Estimated by a model fitted to DFT

When TiN(100) on top of SrCN2(01-12) is calculated with ML-predicted r2SCAN+rVV10 (remark: this method failed a lab check: work of separation), the work of separation is 0.7 J m⁻².
When Cmcm TaB(010) on Pm-3m AuZn(110) is calculated with ML-predicted r2SCAN+rVV10, the work of separation is 3.6 J m⁻².
When YRh2(111) on top of ZrTe(10-10) is calculated with ML-predicted r2SCAN+rVV10, the work of separation is 2 J m⁻².
We ran ML-predicted r2SCAN+rVV10 on VTc(111) on top of Nb3Sn(111) and found that its work of separation is 5.6 J m⁻².